Estimates only: a machine-learned model predicted what each named method would give, and no value below is a calculation or measurement. Some random noise has been added.

We report the estimated r2SCAN relaxed work of separation (impurity left on the energetically preferred surface) for RuAl(110) on VC(110) (rock salt structure) with 8.3 F atoms per square nanometre trapped beneath the film (remark: not checked against measurements) as about 1.59 J/m2.
Estimated HSE06 | the Te_N substitutional defect with a single Pd interstitial as its nearest neighbour in wurtzite GaN (remark: all defects neutral) | binding energy | about 1.3 eV
For reference, the estimated r2SCAN best-site segregation energy for an interstitial W atom in the interfacial region of TiB/Si(001) (remark: an idealized interface) is -2.5 eV.
For a system consisting of fluorite CaF2 containing substitutional P on the Ca site and the H_i defect as nearest neighbours, the estimated HSE06 binding energy (cost of moving the two defects far apart, all species neutral) is 2.0 eV.
For the interface between Cr(110) and ZrO2(111) (baddeleyite structure) containing Mg at a coverage of 0.75 ML (remark: not checked against measurements), the estimated r2SCAN relaxed separation work is 1.3 J/m².
The predicted solute segregation energy (energy with the dopant at its preferred interface site less that with it in the semiconductor) for the Ti_i defect at the interface of Si(111) with an overlayer of CaGe2 (CaSi2 type) (remark: an idealized interface), using estimated r2SCAN, is -0.5 eV.
The predicted total neutral-cluster binding energy for a complex of one vacancy and two N and two Se on adjoining lattice sites in germanium, using estimated HSE06, is 8.2 eV.
For the Pt2Ge/Ge(111) interface with the Au_i defect (remark: an idealized interface), the dopant segregation energy (positive if the dopant prefers the semiconductor interior to every interface site) expected from estimated r2SCAN is -1.7 eV.
Density functional theory with estimated HSE06 puts the neutral binding energy (referenced to the two isolated neutral defects, positive if pairing is favoured) for Ru at a site normally held by Si and Sr at a site normally held by Si in adjacent positions in the Si lattice at 1.8 eV.
Within the estimated r2SCAN approximation, the best-site segregation energy (interface minus semiconductor interior) for one Sn atom in place of a host Si atom at an interface site in the V3Ge/SiGe(110) stack (remark: an idealized interface) takes the value about -0.3 eV.
The entry for the Bi_O substitutional defect and a single Ni interstitial side by side in β-Ga2O3 records the estimated HSE06 neutral-pair binding energy (positive when the pair is more stable than its separate neutral parts) as 1.5 eV.
Here the film-substrate work of separation (including relaxation, with the impurity remaining on the surface where it is more stable) for an overlayer of Ir(111) on spinel-type ZnGa2O4(001) with Si impurities at 1.1e15 cm⁻² at the buried interface (remark: this method failed a lab check: a work of adhesion's change between two substrates) is given by estimated r2SCAN+rVV10 as 1.3 J/m².
Estimated r2SCAN solute segregation energy (energy with the dopant at its preferred interface site less that with it in the semiconductor) for Te substituting for Si where RhGa (relaxed from COD 1540930) meets Si(111) (remark: an idealized interface): -1.72 eV.
Based on estimated HSE06, the binding energy (drop in energy from two distant neutral defects to one neutral pair) for the nearest-neighbour configuration of Ba on the Si sublattice and one Ni atom in an interstitial position in 3C-SiC is estimated at 2.3 eV.
Estimated neutral-pair binding energy (positive when the pair is more stable than its separate neutral parts) for one Cu atom in an interstitial position adjacent to one Mo atom in an interstitial position in germanium (estimated HSE06): 0.53 eV.
If estimated r2SCAN is used for interstitial Ta where Hf3Ge2 (U3Si2 type) meets Ge(110) (remark: an idealized interface), the resulting dopant segregation energy (best interface site relative to the semiconductor interior, negative if the interface is preferred) is -3.0 eV.
